Please note that all values here are machine-learned estimates of the indicated method's results, not actual calculations or measurements. Some random noise has been added.

The predicted Eb (energy released on pairing) for neutral defects for Br on the O site paired with C on the Ti site (BrO–CTi) in anatase (O2Ti), using surrogate DFT-HSE06, is 2.16 eV.
[surrogate DFT-HSE06] The trap binding energy (last interstitial only, all species neutral, positive if trapped) for a single Ru interstitial trapped by the dopant-decorated vacancy Se3V in Si is about 1.0 eV.
For an extra Zr atom between lattice sites at the junction of Sr5Ge3 and Si(110) (remark: an idealized interface), the surrogate DFT-r2SCAN bulk-to-interface transfer energy (dopant energy at the best interface site minus that in the semiconductor) is -1.9 eV.
Method: surrogate DFT-HSE06; property: neutral-interstitial binding energy; structure: interstitial Pd added to a dopant-vacancy complex of composition Ga2V in Si; value: about 3.18 eV.
With exchange and correlation described by surrogate DFT-r2SCAN, the segregation energy (dopant energy at the best interface site minus that inside the semiconductor) for Bi on a host lattice site at the boundary between Si(100) and a film of Hf2Ni (remark: an idealized interface) is about -1.1 eV.
The predicted relaxed interfacial work of separation for the Be(0001)/MoB2(10-14) stack with an amount of Si equivalent to 0.38 ML between the layers (remark: not checked against measurements), using surrogate DFT-r2SCAN, is 1.4 J/m2.
What does surrogate DFT-r2SCAN give for the relaxed work of adhesion of Ir(111) bonded to Ru-terminated RuSi(111) with 13.7 atoms of S per square nanometre in between (remark: not checked against measurements)? 1.8 J/m2.
The surrogate DFT-HSE06 number for the binding energy Eb (neutral defects, positive = bound) of a W monovacancy next to an As atom occupying a S lattice site in tungstenite (tungsten disulphide) (P63/mmc, hexagonal) is 0.8 eV.
Note that the surrogate DFT-HSE06 binding energy for neutral defects (> 0 is attractive) for the vacancy-Y pair (V_O–Y_Ti) in antiferrodistortive SrTiO3 is 3.0 eV.
The surrogate DFT-HSE06 pairing energy for neutral defects (positive means attraction) for the bismuth–calcium complex (Bi_As–Ca_Al) in zincblende aluminium arsenide (F-43m) is 0.4 eV.
If you need the overall cluster binding energy (all species neutral, positive when more stable than the fully separated parts) for a dopant-vacancy complex of composition MgC3V in silicon (Si), surrogate DFT-HSE06 gives about 4.1 eV.
We report the surrogate DFT-r2SCAN relaxed interfacial work of separation for the Au(001)/LiTaO3(10-10) interface after the addition of Cr at 5.0 atoms per nm² (remark: not checked against measurements) as 0.5 J/m2.
For the sulfur–palladium complex (S_i–Pd_i) in zircon (ZrSiO4), the binding energy (positive if they attract) (between neutral defects) expected from surrogate DFT-HSE06 is about 3.56 eV.
For reference, the surrogate DFT-HSE06 binding energy (positive if they attract) (between neutral defects) for a fluorine-for-silicon substitution paired with a hafnium-for-silicon substitution in zinc-blende Si<sub>0.5</sub>Ge<sub>0.5</sub> (an ordered alloy) is about 1.7 eV.
System: the Cu(111)/LiTaO3(10-10) junction incorporating 5.0 atoms/nm² of Cl (remark: this method failed a lab check: a work of adhesion's change between two substrates); functional: surrogate r2SCAN+rVV10; work of separation (relaxed, with the impurity staying on whichever surface gives the lower energy): about 0.5 J/m2.
Going by surrogate r2SCAN+rVV10, the relaxed adhesion energy (work per area to split the interface, minimized over which surface keeps the impurity) for In(101) on LiF(110) with an amount of H equivalent to 0.57 ML trapped beneath the film (remark: this method failed a lab check: a work of adhesion's change between two substrates) should be 0.32 J/m2.
With surrogate DFT-r2SCAN, the relaxed separation work (lower of the values for leaving the impurity on the film or on the substrate) for the W(110)/SrO-terminated SrTiO3(001) boundary decorated with Mg at 0.33 monolayer coverage (remark: not checked against measurements) is about 1.13 J/m2.
